# Estimates from a network trained on simulations for known or invented materials (not calculations)

Crystal	Symmetry	Functional	Hole effective mass [m_0]
Cs2ZnTiS4	Fddd	ML-DFT-r2SCAN	2.3
Cu2HgSiTe4	P1	ML-DFT-r2SCAN	0.4
KAs2F7	P21/c	ML-r2SCAN+rVV10	7
InGa2P3	Cmc21	ML-r2SCAN+rVV10	0.5